The numbers that follow are not calculations or measurements: all are machine-learned estimates of what the specified method would give. Some random noise has been added.

The estimated HSE06 hybrid DFT number for the binding energy (isolated defects minus complex) for neutral defects of Ni on Ce's site next to Ti on Ce's site in ceria (CeO2) (Fm-3m) is 0.6 eV.
With the estimated r²SCAN+rVV10 functional, the work of separation for Ni(001) deposited over a sheet density of 5.3e14 boron atoms per cm² on SrO-terminated SrTiO₃(001) (remark: this method failed a lab check: a work of adhesion's change between two substrates) works out to 2.32 J m-2.
For an interstitial copper atom in the interfacial region of ZrRh₃ (relaxed from COD 1539035)/Ge(110) (remark: an idealized interface), the estimated r2SCAN meta-GGA bulk-to-interface segregation energy is -2.1 eV.
What does estimated r²SCAN+rVV10 give for the relaxed interfacial work of separation of an overlayer of CuAu(101) on Hf-terminated HfB₂(0001) with oxygen at 10.5 atoms per nm² at the buried interface (remark: this method has passed no lab check, and failed one on pairs that react)? about 0.54 J m-2.
Evaluating the best-site segregation energy for an extra manganese atom between lattice sites where SrSi meets Ge(001) (remark: an idealized interface) with estimated r2SCAN meta-GGA gives about -2.0 eV.
For Sc on Si's site next to Sr on Ge's site in zinc-blende SiGe (F-43m, an ordered alloy), we find the estimated HSE06 hybrid DFT complex binding energy for neutral defects (isolated defects minus complex) to be 2.6 eV.
The estimated HSE06 hybrid DFT data give the interstitial-to-cluster binding energy for a vacant site bordered by three Te in substitutional positions in α-germanium after capturing sulfur at an interstitial site (remark: all defects neutral) as about 1.3 eV.
Property: bulk-to-interface segregation energy; system: an interface between GdSi and Si(110) containing a single boron interstitial (remark: an idealized interface); estimated r2SCAN meta-GGA value: -4.08 eV.
Estimated HSE06 hybrid DFT puts the Eb (neutral pair from neutral constituents, positive if bound) for the Ru–Zn complex (Ru_i–Zn_Ge) in zinc-blende Si0.5Ge0.5 (F-43m, ordered alloy) at about 1.37 eV.
Estimated r2SCAN meta-GGA predicts the bulk-to-interface transfer energy (dopant energy at the best interface site minus that in the semiconductor) for the Co_i defect sitting between the CoSi film and the Si(111) surface (remark: an idealized interface) to be -2.6 eV.
Using estimated r2SCAN meta-GGA, we find that the segregation energy (negative when the best interface site is more stable than a site inside the semiconductor) for zinc at a site normally held by Ge at the junction of ZrRu and Ge(111) (remark: an idealized interface) is -0.8 eV.
